Properties predicted by machine learning for real and hypothetical materials

| compound | symmetry | case | method | change in net magnetic moment per vacancy [μ_B] |
|---|---|---|---|---|
| Pb4AgIr3O14 | R-3m | neutral v_{O} center | ML-DFT-r2SCAN | -0.003 |
| Mg2In2S5 | P-3m1 | neutral S vacancy | ML-r2SCAN+rVV10 | -0.001 |
| scheelite-type RbReO4 | - | neutral v_{O} center | ML-r2SCAN+rVV10 | -0.002 |
| Ca3AcCl9 | Cm | neutral v_{Ac} center | ML-DFT-r2SCAN | 1.056 |